# Approximate values from a learned model for real and hypothetical materials (not first-principles results)

crystal; space group; theory; remark; result
Cmcm TiSi2(010) on P4/mbm RbAlF4(100), fit 2; -; ML-r2SCAN+rVV10 with HSE06 band edges; this method failed a lab check; electron injection barrier 2.26 eV
Ga2Mg3Sr; C2/m; ML-r²SCAN; -; estimated energy gap 0.00 eV